Surrogate-model predictions

the orthorhombic Bi$_{2}$S$_{3}$(100)/cubic ScNiBi(110) interface was studied in ML-predicted r2SCAN+rVV10, where its work of separation equals 1.23 J/m^2.
Within ML-predicted r2SCAN+rVV10, the hexagonal BaAg$_{5}$(10$\bar{1}$0)/orthorhombic AlTaO$_{4}$(010) interface (remark: this method failed a lab check: work of separation) is found to have a work of separation of 1.18 J/m^2.
Within ML-predicted r2SCAN+rVV10, the tetragonal Ti$_{4}$O$_{5}$(101)/W(110) [Im$\bar{3}$m] interface is found to have a work of separation of 4.14 J/m^2.
Within ML-predicted r2SCAN+rVV10, the monoclinic In$_{2}$Ge$_{2}$O$_{7}$(010)/tetragonal CaZnF$_{4}$(101) interface is found to have a work of separation of 1.37 J/m^2.
Within ML-predicted r2SCAN+rVV10, R-3m B13C2(01-12) on R-3c Al6Ge5(10-11) (remark: this method failed a lab check: work of separation) is found to have a work of separation of 3 J/m^2.
Within ML-predicted r2SCAN+rVV10, the cubic PdCu$_{3}$(100)/cubic Nb(110) interface is found to have a work of separation of 4.02 J/m^2.
P63/mmc Nb2AlC(0001) on Pm-3m SmRh(111) was studied in ML-predicted r2SCAN+rVV10, where its work of separation equals 3.78 J/m^2.
Within ML-predicted r2SCAN+rVV10, the SiC(100) [F$\bar{4}$3m]/orthorhombic GeS(100) interface is found to have a work of separation of 3.32 J/m^2.
Within ML-predicted r2SCAN+rVV10, Fm-3m KI(110) on Pnma LaYO3(001) is found to have a work of separation of 0.46 J/m^2.
Within ML-predicted r2SCAN+rVV10, the orthorhombic Ta$_{5}$B$_{6}$(010)/cubic RhSi(110) interface is found to have a work of separation of 3.97 J/m^2.
the hexagonal BeO(10$\bar{1}$0)/orthorhombic BaCO$_{3}$(100) interface was studied in ML-predicted r2SCAN+rVV10, where its work of separation equals 1 J/m^2.
the hexagonal TaSi$_{2}$(0001)/tetragonal TiAlN$_{2}$(001) [rock salt (100)] interface was studied in ML-predicted r2SCAN+rVV10, where its work of separation equals 2.94 J/m^2.
R-3m RbTmS2(10-14) on F-43m InAs(110) was studied in ML-predicted r2SCAN+rVV10, where its work of separation equals 0.5 J/m^2.
the rhombohedral LaCuO$_{3}$(01$\bar{1}$2)/orthorhombic Bi$_{2}$GeO$_{5}$(100) interface was studied in ML-predicted r2SCAN+rVV10 (remark: this method failed a lab check: work of separation), where its work of separation equals 2.33 J/m^2.
the cubic Ra(110)/hexagonal MoP(10$\bar{1}$0) interface was studied in ML-predicted r2SCAN+rVV10, where its work of separation equals 2.13 J/m^2.
Within ML-predicted r2SCAN+rVV10, Im-3m Mo(110) on I4/mmm Ba2SnO4(001) (remark: this method failed a lab check: work of separation) is found to have a work of separation of 0.82 J/m^2.
Within ML-predicted r2SCAN+rVV10, a Ta(110)/Mo$_{2}$B(101) stack (remark: this method has passed no lab check, and failed one on pairs that react) is found to have a work of separation of 5.33 J/m^2.
Within ML-predicted r2SCAN+rVV10, the cubic ScPt(110)/cubic LaBi(100) interface is found to have a work of separation of 1.62 J/m^2.
Within ML-predicted r2SCAN+rVV10, the hexagonal Ti(10$\bar{1}$0)/cubic ZrIr$_{3}$(111) interface is found to have a work of separation of 5.69 J/m^2.
the tetragonal CoPt(100)/tetragonal Ga$_{2}$AsP(112) [zincblende (110)] interface was studied in ML-predicted r2SCAN+rVV10 (remark: this method failed a lab check: work of separation), where its work of separation equals 2.44 J/m^2.
Pm-3m RuAl(110) on P-3m1 Ba3MgNb2O9(11-20) was studied in ML-predicted r2SCAN+rVV10 (remark: this method failed a lab check: work of separation), where its work of separation equals 1.31 J/m^2.
the rhombohedral LaCuO$_{3}$(01$\bar{1}$2)/tetragonal CoPt(100) interface was studied in ML-predicted r2SCAN+rVV10, where its work of separation equals 3.95 J/m^2.
Within ML-predicted r2SCAN+rVV10, Fm-3m K2Te(110) on P21/c Pb2O3(10-1) is found to have a work of separation of 0.83 J/m^2.
the hexagonal Mg(10$\bar{1}$0)/cubic Cu(100) interface was studied in ML-predicted r2SCAN+rVV10, where its work of separation equals 2.4 J/m^2.
Within ML-predicted r2SCAN+rVV10, the orthorhombic Pb$_{3}$O$_{4}$(100)/cubic BeS(110) interface is found to have a work of separation of 1.21 J/m^2.
the tetragonal SrNb$_{4}$O$_{6}$(001)/monoclinic CuAl(11$\bar{2}$) interface was studied in ML-predicted r2SCAN+rVV10, where its work of separation equals 1.32 J/m^2.
a V(110)/C49-type TiSi$_{2}$(001) stack was studied in ML-predicted r2SCAN+rVV10 (remark: this method has passed no lab check, and failed one on pairs that react), where its work of separation equals 4.16 J/m^2.
Within ML-predicted r2SCAN+rVV10, the cubic CoSi$_{2}$(110)/tetragonal ZrS(001) interface is found to have a work of separation of 1.66 J/m^2.
Within ML-predicted r2SCAN+rVV10, the orthorhombic CuTe(001)/orthorhombic Y$_{3}$TaO$_{7}$(110) interface (remark: this method failed a lab check: work of separation) is found to have a work of separation of 0.36 J/m^2.
Within ML-predicted r2SCAN+rVV10, the cubic ScPt(110)/cubic KCl(100) interface (remark: this method failed a lab check: work of separation) is found to have a work of separation of 0.4 J/m^2.
Within ML-predicted r2SCAN+rVV10, the hexagonal Zr$_{2}$InN(0001)/orthorhombic SrSnO$_{3}$(001) interface (remark: this method failed a lab check: work of separation) is found to have a work of separation of 4.53 J/m^2.
Within ML-predicted r2SCAN+rVV10, I4/mcm Nb5Ge3(110) on Fm-3m PbTe(110) (remark: this method failed a lab check: work of separation) is found to have a work of separation of 1.96 J/m^2.